ML-r2SCAN with HSE06 band edges predicts that the interface between RhAs and Si (111) (remark: this method failed a lab check) has an n-SBH of 0.58 eV.
ML-r2SCAN with HSE06 band edges gives the interface between WB and Si (110) (remark: this method failed a lab check) an n-SBH of 0.51 eV.